Output of a DFT surrogate for real and hypothetical materials (not calculations).

Within ML-r²SCAN+rVV10, BaCaS2 [P4/nmm] is found to have an effective mass of electrons of 0.46 m₀.

Ba3Ta2VO9 [P-3m1] was studied in ML-DFT (r2SCAN), where its effective mass of electrons equals 0.98 m₀.

Rb3TaS4 [Pnma] was studied in ML-r²SCAN+rVV10, where its effective mass of electrons equals 2.28 m₀.

GeSCl2 [Pnna] was studied in ML-r²SCAN+rVV10, where its effective mass of electrons equals 0.82 m₀.